{"compound": "triclinic CaZr2O5", "space_group": "No. 2", "system": "interchange of one Ca atom and one Zr atom, charge: 0", "method": "ML-r²SCAN", "E_f (close antisite pair) [eV]": 1.23}
{"compound": "cubic In3AlP4", "space_group": "No. 215", "system": "interchange of one Al atom and one In atom, charge: 0", "method": "ML-r2SCAN+rVV10", "E_f (close antisite pair) [eV]": -0.08}
{"compound": "rhombohedral Mg4HgS5", "space_group": "No. 166", "system": "interchange of one Hg atom and one S atom, charge: 0", "method": "ML-r2SCAN+rVV10", "E_f (close antisite pair) [eV]": 4.44}
{"compound": "tetragonal Ni2MoO5", "space_group": "No. 141", "system": "interchange of one Ni atom and one Mo atom, charge: 0", "method": "ML-r2SCAN+U", "E_f (close antisite pair) [eV]": 3.88}
{"compound": "monoclinic GaMgF5", "space_group": "No. 15", "system": "interchange of one Ga atom and one Mg atom, charge: 0", "method": "ML-r²SCAN", "E_f (close antisite pair) [eV]": 0.80}
{"compound": "orthorhombic VWMn2Si8", "space_group": "No. 47", "system": "interchange of one V atom and one Mn atom, charge: 0", "method": "ML-r²SCAN", "E_f (close antisite pair) [eV]": 0.35}
{"compound": "Ti3SnN", "space_group": "Cmcm", "system": "Sn and Ti on each other's sites, charge: 0", "method": "ML-r²SCAN", "E_f (close antisite pair) [eV]": 4.09}
{"compound": "Ni2AlS4", "space_group": "Fd-3m", "system": "Al and Ni on each other's sites, charge: 0", "method": "ML-r²SCAN", "E_f (close antisite pair) [eV]": 0.57}
{"compound": "orthorhombic LaPd2P", "space_group": "No. 63", "system": "interchange of one Pd atom and one P atom, charge: 0", "method": "ML-r²SCAN", "E_f (close antisite pair) [eV]": 1.64}
{"compound": "orthorhombic Tm2Hg", "space_group": "No. 62", "system": "interchange of one Hg atom and one Tm atom, charge: 0", "method": "ML-r²SCAN", "E_f (close antisite pair) [eV]": 2.30}
{"compound": "monoclinic CoGa8Sn7F40", "space_group": "No. 5", "system": "interchange of one F atom and one Ga atom, charge: 0", "method": "ML-r²SCAN", "E_f (close antisite pair) [eV]": 5.04}
{"compound": "tetragonal TiNiBN", "space_group": "No. 129", "system": "interchange of one B atom and one Ni atom, charge: 0", "method": "ML-r²SCAN", "E_f (close antisite pair) [eV]": 2.64}
{"compound": "hexagonal ScAgSi", "space_group": "No. 189", "system": "interchange of one Ag atom and one Si atom, charge: 0", "method": "ML-r²SCAN", "E_f (close antisite pair) [eV]": 1.54}
{"compound": "triclinic CuFeO2", "space_group": "No. 2", "system": "interchange of one Fe atom and one Cu atom, charge: 0", "method": "ML-r2SCAN+U", "E_f (close antisite pair) [eV]": 1.42}
{"compound": "triclinic Ta8Nb7VSi16N48", "space_group": "No. 2", "system": "interchange of one Nb atom and one Ta atom, charge: 0", "method": "ML-r²SCAN", "E_f (close antisite pair) [eV]": -0.33}
{"compound": "tetragonal SrIrGa6", "space_group": "No. 123", "system": "interchange of one Ir atom and one Sr atom, charge: 0", "method": "ML-r²SCAN", "E_f (close antisite pair) [eV]": 3.88}
{"compound": "YCa3In", "space_group": "P21/c", "system": "Y and Ca on each other's sites, charge: 0", "method": "ML-r²SCAN", "E_f (close antisite pair) [eV]": 0.11}
{"compound": "double perovskite La2ZnRhO6", "system": "interchange of one Rh atom and one Zn atom, charge: 0", "method": "ML-r²SCAN", "E_f (close antisite pair) [eV]": 0.58}
{"compound": "trigonal Tc3SiO8", "space_group": "No. 154", "system": "interchange of one Tc atom and one Si atom, charge: 0", "method": "ML-r²SCAN", "E_f (close antisite pair) [eV]": 1.99}
{"compound": "monoclinic Ba3Sc2Ag2Pd5Au3", "space_group": "No. 3", "system": "interchange of one Pd atom and one Au atom, charge: 0", "method": "ML-r²SCAN", "E_f (close antisite pair) [eV]": 0.01}
{"compound": "monoclinic Pd8Pt2Cu", "space_group": "No. 12", "system": "interchange of one Pd atom and one Pt atom, charge: 0", "method": "ML-r²SCAN", "E_f (close antisite pair) [eV]": -0.04}
{"compound": "orthorhombic BaCaZnBi2", "space_group": "No. 36", "system": "interchange of one Ca atom and one Ba atom, charge: 0", "method": "ML-r2SCAN+rVV10", "E_f (close antisite pair) [eV]": 0.57}
{"compound": "rhombohedral TiS2", "space_group": "No. 166", "system": "interchange of one Ti atom and one S atom, charge: 0", "method": "ML-r2SCAN+rVV10", "E_f (close antisite pair) [eV]": 5.57}
{"compound": "Sr2GaFeAs2O10", "space_group": "P-1", "system": "Ga and As on each other's sites, charge: 0", "method": "ML-r2SCAN+U", "E_f (close antisite pair) [eV]": 1.52}
{"compound": "rhombohedral Co3In2B2", "space_group": "No. 166", "system": "interchange of one In atom and one Co atom, charge: 0", "method": "ML-r²SCAN", "E_f (close antisite pair) [eV]": 3.04}
{"compound": "tetragonal Hf3PtO8", "space_group": "No. 121", "system": "interchange of one Hf atom and one Pt atom, charge: 0", "method": "ML-r²SCAN", "E_f (close antisite pair) [eV]": 0.50}
{"compound": "rhombohedral AlGe4", "space_group": "No. 166", "system": "interchange of one Ge atom and one Al atom, charge: 0", "method": "ML-r²SCAN", "E_f (close antisite pair) [eV]": 0.45}
{"compound": "monoclinic Rh7In3", "space_group": "No. 12", "system": "interchange of one In atom and one Rh atom, charge: 0", "method": "ML-r²SCAN", "E_f (close antisite pair) [eV]": 0.73}
{"compound": "SrSi2Ge7Te4Au", "space_group": "Pmn21", "system": "Ge and Sr on each other's sites, charge: 0", "method": "ML-r²SCAN", "E_f (close antisite pair) [eV]": 1.95}
{"compound": "triclinic Ti2CuC", "space_group": "No. 1", "system": "interchange of one Cu atom and one Ti atom, charge: 0", "method": "ML-r²SCAN", "E_f (close antisite pair) [eV]": 2.00}
{"compound": "tetragonal YCuSb2", "space_group": "No. 129", "system": "interchange of one Cu atom and one Sb atom, charge: 0", "method": "ML-r²SCAN", "E_f (close antisite pair) [eV]": 2.81}
{"compound": "orthorhombic TaSn2", "space_group": "No. 64", "system": "interchange of one Ta atom and one Sn atom, charge: 0", "method": "ML-r²SCAN", "E_f (close antisite pair) [eV]": 2.59}